# ML estimates for real and hypothetical materials (not calculations)

Compound	Symmetry	Theory	Minimum Drude plasma frequency over polarization directions [eV]
Sc$_{3}$Bi$_{2}$Te	No. 194	ML-DFT (r2SCAN)	1.69
Au$_{3}$Sc$_{2}$GeSe$_{6}$	No. 15	ML-DFT (r2SCAN)	1.28